Machine-learning estimates, not calculations

compound  system  method  remark  E(3−/2−) - E_VBM [eV]
ferroelectric orthorhombic HfO₂  (Lu_{Hf}–Ta_{Hf}) defect complex  ML-predicted DFT-HSE06  shallow levels aren't counted  5.38